Estimates, from a fitted model

For each compound: ML-estimated Debye temperature [K]; ML-estimated formation enthalpy [eV atom⁻¹]
TbB₂Sn 413 -0.56
LaRhPb₂ 176 -0.62
In₂Ni₃Au 273 -0.21
Tm2As2Pt 254 -1.4
Sm3Al4Ge6 300 -0.57
TbZrTi 226 -0.05
Nb₃SbZr₃ 291 -0.38
LaB₂Pd₀.₀₅Pt₁.₉₅C 356 -0.64